Properties predicted by machine learning for possibly hypothetical materials (not simulated directly):

ML-r2SCAN+rVV10 with HSE06 band edges run on rhenium (0001) contact to lead iodide monolayer (remark: this method failed a lab check) finished: n-SBH = -0.1 eV
ML-HSE06 with spin–orbit coupling run on Al0.0625Ga0.9375As/Al0.25Ga0.75As0.8125Sb0.1875 on Al0.375Ga0.625As(001) (remark: this method failed a lab check) finished: band offset VBM(Al0.0625Ga0.9375As) − VBM(Al0.25Ga0.75As0.8125Sb0.1875) = -0.2 eV
ML-r2SCAN with HSE06 band edges run on Zr5Ge3/diamond (111) interface (remark: this method failed a lab check) finished: n-SBH = 4.0 eV
ML-r²SCAN run on SbAsSe3 (space group Pnma), at 300 K finished: isotopically pure lattice thermal conductivity = 1.0 W m⁻¹ K⁻¹
ML-r2SCAN+rVV10 run on LaBi6V2 (space group P-3m1, No. 164) finished: predicted electronic band gap = 0.0 eV
ML-r²SCAN run on La8Pd9Se12 (space group I-42d) finished: static dielectric constant κ = 25
ML-r²SCAN run on amorphous SiO2/HfO2 with an oxide layer of 75% Ta and 25% Sc (remark: a learned potential made the glass; this method failed a lab check; the HfO2 is largely crystalline) finished: Vth shift = -0.12 V
ML-r²SCAN run on Pd8Ga2Cu (space group C2/m) finished: plasma frequency = 4.6 eV
ML-r²SCAN run on MnZn2Ga (space group P4/mmm, No. 123), (221) facet finished: vacuum work function = 4.3 eV
ML-r2SCAN+rVV10 with HSE06 band edges run on TaVO5 (010) (Pnma)/titanium dioxide (100) (P42/mnm) finished: band offset VBM(TaVO5) − VBM(TiO2) = -0.7 eV
ML-r²SCAN run on Y5Pd3C (space group P63/mcm, No. 193), (10-10) facet finished: vacuum work function = 3.5 eV
ML-r²SCAN run on CaLaZn (space group Imma, No. 74), (001) facet finished: vacuum work function = 2.7 eV
ML-r2SCAN+rVV10 with HSE06 band edges run on Pnma SnSe(100) on P21/c As2S3(010) finished: band offset VBM(SnSe) − VBM(As2S3) = 1.6 eV
ML-r²SCAN run on ScAl3Ga3 (space group P4/mmm, No. 123) finished: plasma frequency = 6.1 eV
ML-r2SCAN+rVV10 run on platinum (111) (Fm-3m)/ThRh3 (111) (Pm-3m) stack (remark: this method failed a lab check) finished: work of separation = 4.4 J m⁻²
ML-r²SCAN run on Sc2HfZr6 (space group R3m, No. 160), (10-17) facet finished: surface energy σ = 1.7 J m⁻²